## LaY(BO3)2 (space group No. 26), (Y_La + La_Y) defect complex, charge: 0
ML-r2SCAN results
defect formation energy E_form of a closely spaced antisite pair: 0.25 eV

## Sc2GeO5 (space group No. 15), (Ge_Sc + Sc_Ge) defect complex, charge: 0
ML-r2SCAN results
defect formation energy E_form of a closely spaced antisite pair: 1.85 eV

## Zr12IrPd3Ru8 (space group No. 7), (Pd_Ru + Ru_Pd) defect complex, charge: 0
ML-r2SCAN results
defect formation energy E_form of a closely spaced antisite pair: -0.27 eV

## Li2Ba2UO2Se4 (space group P-1), Ba and Li on each other's sites, charge: 0
ML-r2SCAN results
defect formation energy E_form of a closely spaced antisite pair: 1.93 eV

## Nb5Ru4Ge4 (space group No. 87), (Nb_Ru + Ru_Nb) defect complex, charge: 0
ML-r2SCAN results
defect formation energy E_form of a closely spaced antisite pair: 0.65 eV

## Mg3Ti4N7 (space group No. 12), (Mg_Ti + Ti_Mg) defect complex, charge: 0
ML-r2SCAN results
defect formation energy E_form of a closely spaced antisite pair: -0.20 eV

## Ca4ScIn5 (space group P4/mmm), Ca and In on each other's sites, charge: 0
ML-r2SCAN results
defect formation energy E_form of a closely spaced antisite pair: 1.18 eV

## FAuSn3 (space group No. 107), (Au_Sn + Sn_Au) defect complex, charge: 0
ML-r2SCAN results
defect formation energy E_form of a closely spaced antisite pair: 0.57 eV

## ordered Mg0.5Zn0.5Ag (space group No. 225), (Zn_Mg + Mg_Zn) defect complex, charge: 0
ML-r2SCAN results
defect formation energy E_form of a closely spaced antisite pair: 0.19 eV

## MgCd3Te4 (space group P-4m2), Cd and Mg on each other's sites, charge: 0
ML-r2SCAN+rVV10 results
defect formation energy E_form of a closely spaced antisite pair: -0.03 eV

## BaAg2Se2 (space group No. 12), (Se_Ag + Ag_Se) defect complex, charge: 0
ML-r2SCAN+rVV10 results
defect formation energy E_form of a closely spaced antisite pair: 2.51 eV

## silver gallium diselenide (space group No. 122), (Ag_Ga + Ga_Ag) defect complex, charge: 0
ML-r2SCAN+rVV10 results
defect formation energy E_form of a closely spaced antisite pair: 1.47 eV

## Ni5B2P (space group No. 140), (B_Ni + Ni_B) defect complex, charge: 0
ML-r2SCAN results
defect formation energy E_form of a closely spaced antisite pair: 2.36 eV

## LiBa2Si3 (space group Fddd), Si and Ba on each other's sites, charge: 0
ML-r2SCAN results
defect formation energy E_form of a closely spaced antisite pair: 4.67 eV

## Ti3IrO8 (space group Immm), Ir and Ti on each other's sites, charge: 0
ML-r2SCAN results
defect formation energy E_form of a closely spaced antisite pair: -0.29 eV

## La5Au2O2 (space group No. 69), (Au_La + La_Au) defect complex, charge: 0
ML-r2SCAN results
defect formation energy E_form of a closely spaced antisite pair: 2.69 eV

## La3GaO6 (space group No. 148), (La_Ga + Ga_La) defect complex, charge: 0
ML-r2SCAN results
defect formation energy E_form of a closely spaced antisite pair: 1.58 eV

## Cs6Zr6HCl18 (space group No. 1), (Cs_Zr + Zr_Cs) defect complex, charge: 0
ML-r2SCAN results
defect formation energy E_form of a closely spaced antisite pair: 3.69 eV

## chalcopyrite zinc tin antimonide, (Zn_Sn + Sn_Zn) defect complex, charge: 0
ML-r2SCAN results
defect formation energy E_form of a closely spaced antisite pair: 0.50 eV

## Ca2Ag3Ga4Sn (space group No. 115), (Sn_Ca + Ca_Sn) defect complex, charge: 0
ML-r2SCAN results
defect formation energy E_form of a closely spaced antisite pair: 1.42 eV

## CoSnF6 (space group No. 148), (Co_Sn + Sn_Co) defect complex, charge: 0
ML-r2SCAN+U results
defect formation energy E_form of a closely spaced antisite pair: 2.29 eV

## PbCd5O4(BO3)2 (space group Pnma), O and Cd on each other's sites, charge: 0
ML-r2SCAN results
defect formation energy E_form of a closely spaced antisite pair: 5.08 eV

## Yb3ZnGa (space group No. 12), (Ga_Zn + Zn_Ga) defect complex, charge: 0
ML-r2SCAN results
defect formation energy E_form of a closely spaced antisite pair: -0.01 eV

## barium manganese tungstate (space group No. 225), (Mn_W + W_Mn) defect complex, charge: 0
ML-r2SCAN+U results
defect formation energy E_form of a closely spaced antisite pair: 3.28 eV

## AgMg2GaSe4 (space group No. 121), (Ag_Mg + Mg_Ag) defect complex, charge: 0
ML-r2SCAN results
defect formation energy E_form of a closely spaced antisite pair: 0.43 eV

## Li12MnO7 (space group No. 62), (Li_Mn + Mn_Li) defect complex, charge: 0
ML-r2SCAN+U results
defect formation energy E_form of a closely spaced antisite pair: 0.46 eV

## Ruddlesden–Popper NaPrTiO4, (Ti_Na + Na_Ti) defect complex, charge: 0
ML-r2SCAN+U results
defect formation energy E_form of a closely spaced antisite pair: 2.98 eV

## ScGaC (space group No. 129), (Sc_Ga + Ga_Sc) defect complex, charge: 0
ML-r2SCAN results
defect formation energy E_form of a closely spaced antisite pair: 3.04 eV

## CaMgHfO4 (space group Pnma), Ca and Mg on each other's sites, charge: 0
ML-r2SCAN results
defect formation energy E_form of a closely spaced antisite pair: 0.43 eV

## Al3Co (space group No. 123), (Co_Al + Al_Co) defect complex, charge: 0
ML-r2SCAN results
defect formation energy E_form of a closely spaced antisite pair: 1.62 eV

## tantalum mononitride (space group No. 187), (N_Ta + Ta_N) defect complex, charge: 0
ML-r2SCAN results
defect formation energy E_form of a closely spaced antisite pair: 15.04 eV

## VZnB (space group No. 119), interchange of one V atom and one B atom, charge: 0
ML-r2SCAN results
defect formation energy E_form of a closely spaced antisite pair: 4.54 eV